BiCa$_2$CdP (space group Cmc2$_1$), P on the Ca site / ML-r2SCAN+rVV10 with HSE06 band edges (remark: further charges may be stable) / transition level above valence band (+1/0): 0.32 eV
Mg$_{39}$O$_{40}$Pb (space group P$\bar{1}$), O vacancy / ML-hybrid DFT (HSE06) (remark: further charges may be stable) / transition level above valence band (+1/0): 2.25 eV